Rb2Te2 in P-62m, #189 | ML-r2SCAN | static dielectric constant κ 6.14
Zr3Sc7Fe8W3 in Cm | ML-r2SCAN | compression modulus 108 GPa
KHgF3(100) [Pm-3m]/AlAs(110) [F-43m] heterojunction | ML-r²SCAN+rVV10 with HSE06 band edges | valence band step from AlAs to KHgF3 -1.52 eV
KNbO3–CaSn0.5Hf0.5O3 heterointerface grown on NaNbO3(001) | an ML model of a dielectric-dependent hybrid+SOC (remark: this method failed a lab check) | conduction band step from KNbO3 to CaHf0.5Sn0.5O3 3.46 eV
Zr3Pb2S8 in C2/m, #12, temperature: 300 | ML-r²SCAN+rVV10 | average LTC at 300 K excluding isotope scattering, from r2SCAN Boltzmann transport calculations 1.33 W m-1 K-1
GaAs–ZnS0.625Se0.25Te0.125 heterointerface grown on In0.875Ga0.125P(110) | ML-HSE06+SOC (remark: this method failed a lab check) | valence band step from ZnS0.625Se0.25Te0.125 to GaAs 0.80 eV
Hg7SrRb16F32 in P4/mmm, #123 | ML-r²SCAN and HSE06 | static dielectric constant κ 8.6
Fm-3m LuS(100) on F-43m AlAs(100) | ML-r²SCAN+rVV10 with HSE06 band edges (remark: this method failed a lab check) | electron injection barrier 0.65 eV
Hf4ZrRu5 in P4/mmm | ML-r2SCAN | enthalpy of formation -0.83 eV atom⁻¹
AlSb0.8125As0.1875–ZnTe heterointerface grown on GaSb(001) | ML-HSE06+SOC (remark: this method failed a lab check) | conduction band step from AlAs0.1875Sb0.8125 to ZnTe 0.16 eV
Sc8CO4N3 in R-3m | ML-r²SCAN+rVV10 | enthalpy of formation -2.69 eV atom⁻¹
CrRbF3 in C2/m, #12, (100) face, from the bulk band edges | ML-r²SCAN+U | ionisation energy 3.42 eV
TaB2(10-12) [P6/mmm]/BaTiO3(11-20) [R3m] | ML-r²SCAN+rVV10 with HSE06 band edges (remark: this method failed a lab check) | electron injection barrier 0.28 eV
K2MnZr2Se6 in C2/m | ML-r²SCAN+rVV10 | G 21.6 GPa
Hf6BiCeSi8O32 in I-42m, #121 | ML-r2SCAN | electron effective mass m* 8.9 m_0
Ge28.9Al7.7O51.3N12 glass | ML-r2SCAN (remark: a learned potential made the glass) | per-atom formation energy -1.96 eV atom⁻¹
PtS2(0001) [P-3m1]/La2Si2O7(001) [P21/c] interface | ML-r²SCAN+rVV10 (remark: this method failed a lab check) | work of separation (WoS) 0.32 J/m^2
IrO2(110)/1L-MoSi2N4 contact | ML-r²SCAN+rVV10 with HSE06 band edges (remark: this method failed a lab check) | electron injection barrier 1.63 eV
La3Ru on amorphous Al2O3 | ML-r2SCAN (remark: a learned potential made the glass) | unrelaxed W_sep 2.77 J/m^2
NaTaO3–SrSnO3 heterointerface grown on PbSn0.5Ti0.5O3(001) | an ML model of a dielectric-dependent hybrid+SOC (remark: this method failed a lab check) | valence band step from SrSnO3 to NaTaO3 0.51 eV
Ti4Li2O9 in C2/m, #12 | ML-r²SCANh (remark: without LO-TO splitting) | highest optical phonon frequency at Γ 938 cm⁻¹
amorphous Si82Hf18 oxide | ML-r²SCAN with HSE06's shift (remark: a learned potential made the glass; this method failed a lab check) | estimated Tauc band gap 6.47 eV
Rh5ZrLa4 in P4/mmm, #123, (001) face | ML-r2SCAN | electron work function 2.14 eV
film of Al3Hf on amorphous Al2O3 | ML-r2SCAN (remark: a learned potential made the glass) | unrelaxed W_sep 1.58 J/m^2
Zr2MgN3 in P-3m1, #164 | ML-r2SCAN | electrical resistivity at 300 K 59 micro-ohm cm
V(110)/1L-HfS2 contact | ML-r²SCAN+rVV10 with HSE06 band edges (remark: this method failed a lab check) | electron injection barrier 0.50 eV
WMnLa3O6S3 in P63/m, #176 | ML-HSE06 | estimated bandgap 1.06 eV
PbLa3Se2 in Immm, #71, (103) face | ML-r2SCAN | electron work function 2.93 eV
GaP0.0625As0.9375–InSb0.125As0.875 heterointerface grown on In0.6875Al0.3125P(001) | ML-HSE06+SOC (remark: this method failed a lab check) | valence band step from InAs0.875Sb0.125 to GaAs0.9375P0.0625 -0.40 eV
HfScN2 in P4/mmm, #123 | ML-r2SCAN | enthalpy of formation -2.13 eV atom⁻¹
Si0.469C0.531:H glass (36 at.% H, density 2.086 g/cm³) | ML-r²SCAN+rVV10 (remark: a learned potential made the glass) | energy of formation ΔEf 0.04 eV atom⁻¹
bilayer PdPS | ML-r²SCAN+rVV10 (remark: this method failed a lab check) | reversible work of separation per unit interface area 0.440 J/m^2